Estimated by a model fitted to DFT

{"compound": "4H-SiC", "system": "complex of fluorine substituting for carbon and oxygen in place of one carbon atom", "method": "estimated HSE06", "binding energy of the +5 complex [eV]": -1.98}
{"compound": "tetragonal SrTiO3", "system": "first-neighbour pair formed by Ge substituting for Sr and Si substituting for O", "method": "surrogate HSE06", "pair binding energy (Ge_Sr(0) + Si_O(+4) → Ge_Sr–Si_O(+4)) [eV]": 1.86}